Surrogate-model predictions

{"compound": "baddeleyite-type hafnium oxide", "system": "Be–Ca complex (Be(Hf)–Ca(Hf))", "method": "estimated HSE06", "remark": "shallow levels aren't counted", "(0/-) thermodynamic transition level above the valence band edge [eV]": 1.3}
{"compound": "tetragonal zirconia", "space_group": "P4₂/nmc, No. 137", "system": "Feᵢ diffusion, neutral charge state", "method": "ML-predicted r2SCAN", "migration barrier [eV]": 1.43}
{"compound": "aluminum nitride", "system": "Fe–In complex (Fe(Al)–In(Al))", "method": "ML-estimated HSE06", "binding energy of the complex for Fe(Al)⁻ + In(Al)⁰ → (Fe(Al)-In(Al))⁻ (positive if bound) [eV]": 0.03}
{"compound": "3C-silicon carbide", "space_group": "F-43m, No. 216", "system": "Ti–vacancy pair moving on the Si sublattice, 2- charge state", "method": "ML-r2SCAN", "migration barrier [eV]": 3.89}
{"compound": "ordered Hf₀.₅Zr₀.₅O₂", "space_group": "Pc, No. 7", "system": "C–Se complex (C(O)–Se(O)), alloy with ordered site occupancy", "method": "ML-HSE06", "binding energy of the complex for C(O)⁶⁺ + Se(O)²⁺ → (C(O)-Se(O))⁸⁺ (positive if bound) [eV]": -0.62}
{"compound": "theta-Al2O3", "space_group": "C2/m", "system": "F on O's site next to In on Al's site", "method": "estimated HSE06", "binding energy of the complex for E_F at the CBM (positive if bound) [eV]": 1.58}
{"compound": "silicon", "system": "S–Cr complex (S(Si)–Crᵢ)", "method": "surrogate HSE06", "binding energy of the complex for S(Si)⁰ + Crᵢ⁰ → (S(Si)-Crᵢ)⁰ (positive if bound) [eV]": 1.4}
{"compound": "β-Ga2O3", "space_group": "C2/m", "system": "vacancy of Ga next to interstitial O", "method": "surrogate HSE06", "remark": "shallow levels aren't counted", "(-/2-) thermodynamic transition level above the valence band edge [eV]": 2.46}